Surrogate-model predictions

{"compound": "InGaZnO4", "space_group": "P2/m", "system": "La-on-Ga substitution paired with a vacant O site at nearest-neighbour distance, an ordered alloy", "method": "surrogate HSE06", "remark": "shallow levels aren't counted", "energy of the +2/0 transition above the valence band top [eV]": 2.65}
{"compound": "monoclinic HfO2", "system": "yttrium at a hafnium site paired with a nitrogen atom at an interstitial site", "method": "surrogate HSE06", "complex binding energy for total charge +3 [eV]": 0.71}
{"compound": "cubic In2O3", "system": "Ag substituting for In paired with Be on the In site", "method": "ML-predicted HSE06", "remark": "shallow levels aren't counted", "thermodynamic -2/-3 level above the valence band [eV]": 2.14}
{"compound": "hafnon, HfSiO4", "system": "Ta(i) carrying total charge +4", "method": "estimated r2SCAN", "migration energy [eV]": 0.92}
{"compound": "β-SiC", "system": "scandium at a silicon site paired with substitutional zirconium on the silicon sublattice", "method": "estimated HSE06", "binding energy when E_F lies at the conduction band's bottom [eV]": 0}
{"compound": "TiO2", "space_group": "I41/amd", "system": "mobile interstitial P in the +1 charge state, anatase", "method": "ML-HSE06", "diffusion barrier [eV]": 1.4}
{"compound": "hexagonal La2O3", "system": "C_O-F_O complex", "method": "estimated HSE06", "remark": "shallow levels aren't counted", "thermodynamic 0/-1 level above the valence band [eV]": 3.33}
{"compound": "wurtzite AlN", "system": "As_N-C_N pair", "method": "ML-predicted HSE06", "binding energy (positive if they attract) (Fermi level at the valence band's top) [eV]": 0.57}